Surrogate-model predictions

crystal; theory; remark; interfacial work of separation [J/m2]
cubic KCl(110) on cubic PbTe(110); ML-r2SCAN+rVV10; -; 0.5
Fm-3m NiSi2(111) on Fm-3m Au(111); ML-r2SCAN+rVV10; -; 2.3
cubic Ta(110) on orthorhombic YGe(111); ML-r2SCAN+rVV10; -; 3.3
P63mc MoN(10-10) on Imm2 Cu2GeTe3(010); ML-r2SCAN+rVV10; -; 1.1
tetragonal FePt(100) on cubic Ag₂MoO₄(110); ML-r2SCAN+rVV10; this method failed a lab check: work of separation; 1.8